Estimated by a model fitted to DFT

Calculations on Cu3TaSe4(110)/Ba3As2O8(01-12) with ML-predicted r²SCAN+rVV10 yield a work of separation of 0.92 J/m².

With ML-predicted r²SCAN+rVV10, we obtain for TaN(10-10) (P-62m)/Sr2TiO4(001) (remark: this method failed a lab check: work of separation) a work of separation of 1.95 J/m².

Calculations on Nb3Ge(100)/Ni5Ge3(110) with ML-predicted r²SCAN+rVV10 yield a work of separation of 3.86 J/m².

Calculations on monoclinic MoO2(010)/tetragonal PbTiO3(100) with ML-predicted r²SCAN+rVV10 (remark: this method failed a lab check: work of separation) yield a work of separation of 1.1 J/m².